Crystal  Symmetry  Method  Result
rhombohedral LaNdYAlSe6  No. 146  ML-DFT (r2SCAN)  density 5.33 g/cm^3
tetragonal InZnGa5  No. 123  ML-DFT (r2SCAN)  ωp,min 8.37 eV